- melt-quenched amorphous Ta17.3Zr9.3Nb3.3O70.1: ML-r2SCAN with HSE06's shift (remark: a learned potential made the glass; this method failed a lab check) estimated Tauc gap 4.6 eV
- Ga in hcp Co at 900 K: ML-r²SCAN ΔG_seg (bulk → GB) -0.2 eV
- tetragonal BeMgSe2 in I-42d, no. 122: ML-r²SCAN heat of formation -1.2 eV/atom
- amorphous As84Y9Ti7 oxynitride with 12% N: ML-r²SCAN (remark: a learned potential made the glass) estimated band gap (tail states included) 2.6 eV
- trigonal VCr2AlS6 in P3, no. 143: ML-r²SCAN static dielectric constant κ 16
- orthorhombic ScTh (010) in Cmcm, no. 63: ML-r²SCAN γ_surf 1.1 J m-2
- orthorhombic Pb3InY2 in Amm2, no. 38: ML-r²SCAN estimated band gap 0.0 eV
- rhombohedral Ti2O3 (0001)/tetragonal PdSe (100) junction: ML-r2SCAN+rVV10 (remark: this method failed a lab check) interface separation energy 2.2 J m-2